Machine-learning estimates, not calculations

When a silicon atom occupying an aluminum site beside scandium at an aluminum site in theta-Al2O3 (C2/m) is calculated with ML-predicted HSE06, the binding energy (positive if they attract) (Sc_Al(0) + Si_Al(-1) → Sc_Al–Si_Al(-1)) is 0.63 eV.
When yttrium replacing a gallium atom beside carbon at an arsenic site in zinc-blende GaAs (F-43m) is calculated with ML-estimated HSE06, the binding energy with the Fermi level at the conduction band's bottom is 0.31 eV.
When the S_Si-Fe_i complex in diamond cubic Si (Fd-3m) is calculated with ML-estimated HSE06, the fixed-charge binding energy (q = 0) is 0.96 eV.
When the nearest-neighbour configuration of Na substituting for Hf and the Cu interstitial in Hf0.5Zr0.5O2 in hafnia's polar orthorhombic form, with Hf and Zr in alternate (001) planes is calculated with ML-predicted HSE06, the association energy for Na_Hf(-3) + Cu_i(+2) → Na_Hf–Cu_i(-1) is 1.81 eV.
We ran ML-estimated HSE06 on the Lu-on-Ga substitution and one Li atom in place of a host Ga atom side by side in β-Ga2O3 and found that its binding energy for Li_Ga(+1) + Lu_Ga(0) → Li_Ga–Lu_Ga(+1) is 0.42 eV.
When F on O's site next to Mo on Si's site in sinoite (Si2N2O) is calculated with estimated HSE06, the binding energy of the pair in charge state +3 is -1.18 eV.
When the nearest-neighbour pair of the Zn-on-Al substitution and Zr on the Al sublattice in wurtzite AlN (P63mc) is calculated with ML-HSE06, the binding energy for all-neutral constituents is 4.36 eV.
When substitutional Zn on the Ge sublattice paired with Zn at a Ge site in diamond-cubic Ge is calculated with surrogate HSE06, the binding energy (Fermi level at the conduction band's bottom) is -1.45 eV.
We ran ML-estimated HSE06 on W on Zn's site next to interstitial O in zinc-blende ZnS and found that its binding energy (attraction positive) for W_Zn(0) + O_i(0) → W_Zn–O_i(0) is 2.05 eV.
We ran ML-estimated HSE06 on a complex of Cd in place of one Zr atom and the Zr vacancy in monoclinic ZrO2 and found that its complex binding energy with E_F at the conduction band's bottom is -1.09 eV.
We ran ML-estimated HSE06 on a nearest-neighbor pair of a F interstitial and Y at a Ga site in wurtzite GaN and found that its binding energy of the pair in charge state +1 is 0.55 eV.
When the 1NN complex of a single C atom replacing Ga with one B atom in place of a host In atom in CuAu-I ordered InGaAs2 (P-4m2) (an ordered alloy) is calculated with ML-estimated HSE06, the binding energy (positive if they attract) (between neutral defects) is -0.15 eV.
When Ge on the Si sublattice and the Na_Si substitutional defect on neighbouring sites in β-Si3N4 is calculated with ML-HSE06, the binding energy of the pair in charge state -5 is -1.92 eV.
We ran ML-estimated HSE06 on Ga substituting for Zn next to Ba on the Zn sublattice in wurtzite ZnO (P63mc) and found that its binding energy (positive if they attract) (Ba_Zn(0) + Ga_Zn(+1) → Ba_Zn–Ga_Zn(+1)) is 0.09 eV.
We ran estimated HSE06 on the nearest-neighbour configuration of Te occupying one O site and substitutional Zn on the Ti site in anatase TiO2 and found that its binding energy of the neutral pair is 3.03 eV.
We ran ML-estimated HSE06 on As on In's site next to Mg on In's site in zinc-blende InP and found that its defect-pair binding energy for As_In(+1) + Mg_In(-1) → As_In–Mg_In(0) is 0.35 eV.